Estimates, from a fitted model

Does anyone have the ML-estimated formation enthalpy of Sr3N2 handy?
It's -0.73 eV/atom.